At the ML-DFT (r2SCAN) level, La$_{3}$Fe$_{4}$Si$_{6}$TcBi$_{3}$Au$_{15}$ in No. 6 shows a cohesive energy including spin-orbit coupling of 4.13 eV atom⁻¹.

At the ML-DFT (r2SCAN) level, ScTaGa$_{3}$Cu$_{3}$ in No. 89 shows a cohesive energy including spin-orbit coupling of 4.27 eV atom⁻¹.

At the ML-DFT (r2SCAN) level, Ba$_{6}$AgHf in No. 123 shows a cohesive energy including spin-orbit coupling of 2.52 eV atom⁻¹.

According to ML-DFT (r2SCAN), Y$_{2}$Li$_{7}$ in No. 166 has a cohesive energy including spin-orbit coupling of 2.22 eV atom⁻¹.

At the ML-r²SCAN+rVV10 level, Ba$_{4}$SrBr$_{10}$ in No. 87 shows a cohesive energy including spin-orbit coupling of 4.10 eV atom⁻¹.

At the ML-DFT (r2SCAN) level, ZnAu3Al2 in P-3m1 shows a cohesive energy including spin-orbit coupling of 3.53 eV atom⁻¹.

According to ML-DFT (r2SCAN), Ca$_{2}$Ga$_{2}$B$_{6}$O$_{15}$ in No. 65 has a cohesive energy including spin-orbit coupling of 6.14 eV atom⁻¹.

According to ML-DFT (r2SCAN), CuNi$_{2}$SbO$_{6}$ in No. 146 has a cohesive energy including spin-orbit coupling of 4.43 eV atom⁻¹.